Output of a DFT surrogate for known or invented materials.

compound & symmetry & case & functional & result \\
\hline
Cu5Al & Cmmm & - & ML-r2SCAN & compression modulus 156 GPa \\
La2NiAuC & P4/mmm & - & ML-r2SCAN & E$_f$ -0.50 eV/atom \\
Ba$_2$CoO$_2$Te$_2$Zn & P3m1, No. 156 & - & ML-r2SCAN & hole effective mass m$_h$* 2.83 m₀ \\
MoPdZr$_6$ & I4/mmm, No. 139 & Pd–Mo exchange defect, charge: 0 & ML-r2SCAN & site-exchange energy for two neighboring atoms 0.01 eV \\